Machine-learning estimates, not calculations

{"formula": "InSe (0001) [R3m] with a Nb2GaC (0001) [P63/mmc] overlayer", "xc": "ML-r²SCAN+rVV10", "remark": "this method failed a lab check: work of separation", "interfacial work of separation [J/m2]": 2.23}
{"formula": "Al3Sc(111) on Ti2N(101) (anti-rutile structure)", "xc": "ML-r²SCAN+rVV10", "remark": "this method has passed no lab check, and failed one on pairs that react", "interfacial work of separation [J/m2]": 2.99}
{"formula": "P63/mmc MnSb(10-11) on C2/m Ni3Sn4(20-1)", "xc": "ML-r²SCAN+rVV10", "interfacial work of separation [J/m2]": 2.2}
{"formula": "AlP (110) [F-43m] with a CoAl2O4 (100) [Fd-3m] overlayer", "xc": "ML-r²SCAN+rVV10", "interfacial work of separation [J/m2]": 3.04}